Formula, Space group, System, Theory, Unrelaxed defect formation energy [eV]
Ba₂PdCuFe₂, P-6m2, "neutral Pd vacancy defect (VPd), Pd-rich", ML-r²SCAN, 1.73
ErMnGa, Pnma, "neutral Er vacancy defect (VEr), Er-rich", ML-r²SCAN, 3.45
CuCr₂S₄, Fd-3m, "neutral Cu vacancy defect (VCu), Cu-rich", ML-r²SCAN, 1.63
In3Zn2, Pnma, "neutral In vacancy, In-rich", ML-r²SCAN, 0.69
Rb2LiAs, Cmcm, "neutral Li vacancy, Li-rich", ML-r²SCAN+rVV10, 2.03
N₂HfIr₅B₂, P4/mbm, "neutral N vacancy defect (VN), N-rich", ML-r²SCAN, 0.97
La₆ScO₁₂, R-3, "neutral Sc vacancy defect (VSc), Sc-rich", ML-r²SCAN, 15.8
Ba₂ZnSi₂OTe₆, P-42₁m, "neutral Te vacancy defect (VTe), Te-rich", ML-r²SCAN, 2.51
BeCd₇Te₈, F-43m, "neutral Be vacancy defect (VBe), Be-rich", ML-r²SCAN+rVV10, 2.26
Mg2ZnN2, I4/mmm, "neutral Zn vacancy, Zn-rich", ML-r²SCAN, 4.15
Ca₆Ag₅W, Cmmm, "neutral W vacancy defect (VW), W-rich", ML-r²SCAN, 0.62
Zn₃W₂O₉, P2₁/m, "neutral Zn vacancy defect (VZn), Zn-rich", ML-r²SCAN, 6.7